Rough figures, taken from calculations and perturbed at random

{"compound": "In2O3", "space_group": "Ia-3", "system": "mobile interstitial Fe [+3], bixbyite, unpaired electrons: 5", "method": "approximate r2SCAN", "long-range migration barrier (in all three dimensions) [eV]": 0.72}
{"compound": "cubic diamond (C)", "system": "single O atom replacing C as a nearest neighbour of the O_C substitutional defect", "method": "approximate HSE06", "binding energy associated with O_C(+1) + O_C(+1) → O_C–O_C(+2) [eV]": 5}
{"compound": "wurtzite GaN", "system": "substitutional Be on the Ga sublattice paired with a Sn_Ga substitution", "method": "approximate HSE06", "binding energy (positive if they attract) (between neutral defects) [eV]": 3.08}
{"compound": "bulk 2H-MoS2", "system": "Ti_Mo-V_S pair", "method": "approximate HSE06", "CBM-referenced depth of ε(-1/-2) [eV]": 0.71}
{"compound": "alpha-quartz GeO2", "system": "nearest-neighbor pair of an yttrium atom occupying a germanium site and an aluminum atom occupying a germanium site", "method": "approximate HSE06", "remark": "Al_Ge–Y_Ge can rearrange into a lower defect; the host may rearrange around Al_Ge–Y_Ge(+2); Y_Ge can rearrange into a lower defect; the host may rearrange around Y_Ge(+2); a lower state of Y_Ge(+2) may be missing", "energy lowering upon pairing, Al_Ge(0) + Y_Ge(+2) → Al_Ge–Y_Ge(+2) [eV]": 0.57}
{"compound": "monoclinic HfO2", "system": "complex of a lanthanum atom occupying a hafnium site and magnesium replacing a hafnium atom", "method": "approximate HSE06", "remark": "the host may rearrange around La_Hf–Mg_Hf(0)", "binding energy with pair and constituents neutral [eV]": 0.99}
{"compound": "4H-SiC", "system": "Sc_Si-F_i pair", "method": "approximate HSE06", "ε(0/-2) referenced to the valence band edge [eV]": 1.74}
{"compound": "rhombohedral YOF", "system": "Ca interstitial with charge +2", "method": "approximate r2SCAN", "remark": "In r2SCAN the search met a form with two or more host atoms on other elements' sites, 2.2 eV under the path's top", "migration enthalpy (in all three dimensions) [eV]": 3.85}
{"compound": "zinc-blende AlAs", "space_group": "F-43m", "system": "Te on As's site next to a vacancy of As", "method": "approximate HSE06", "remark": "the host may rearrange around Te_As–v_As(-1); Te_As–v_As can rearrange into a lower defect", "energy released by the reaction Te_As(+1) + v_As(-1) + e⁻ → Te_As–v_As(-1) [eV]": 0.92}
{"compound": "wurtzite ZnO", "space_group": "P63mc", "system": "Ag_Zn-H_i complex", "method": "approximate HSE06", "complex binding energy, Ag_Zn(-1) + H_i(+1) → Ag_Zn–H_i(0) [eV]": 0.96}
{"compound": "Hf0.5Zr0.5O2 in hafnia's polar orthorhombic form, with Hf and Zr in alternate (001) planes", "system": "Mg substituting for Hf as a nearest neighbour of Ta occupying one Hf site", "method": "approximate HSE06", "remark": "the host may rearrange around Mg_Hf–Ta_Hf(+1)", "+1/0 level below the conduction band minimum [eV]": 4.72}
{"compound": "diamond cubic Si", "space_group": "Fd-3m", "system": "nearest-neighbor pair of a F atom at an interstitial site and Au in place of one Si atom", "method": "approximate HSE06", "+2/+1 charge-state transition energy above the VBM [eV]": 0.55}
{"compound": "monoclinic ZrO2", "system": "Si in place of one Zr atom beside substitutional Nb on the Zr sublattice", "method": "approximate HSE06", "binding energy of the complex formed via Nb_Zr(-1) + Si_Zr(0) → Nb_Zr–Si_Zr(-1) [eV]": 0.18}
{"compound": "wurtzite AlN", "system": "Au interstitial, q = +1", "method": "approximate HSE06", "migration energy (within the (0 0 1) plane) [eV]": 1.75}
{"compound": "crystalline InGaZnO4, with Ga and Zn ordered in rows", "system": "Sn atom occupying a Ga site paired with a F atom at an interstitial site", "method": "approximate HSE06", "remark": "F_i can rearrange into a lower defect", "binding energy (positive if they attract) (Fermi level at the conduction band's bottom) [eV]": 0.57}
{"compound": "ZnTe", "space_group": "F-43m", "system": "interstitial F atoms [-1], zinc-blende", "method": "approximate r2SCAN", "migration barrier (in all three dimensions) [eV]": 1.45}